According to ML-HSE06 hybrid DFT, the (110) surface of TaNbAg6Po4Te4 (P-43m) (from the bulk band edges) has a valence band maximum below the vacuum level of 4.60 eV.

According to ML-r2SCAN meta-GGA, a Ba2RuH6(111) slab (Fm-3m, #225) (from the bulk band edges) has a valence band maximum below the vacuum level of 2.90 eV.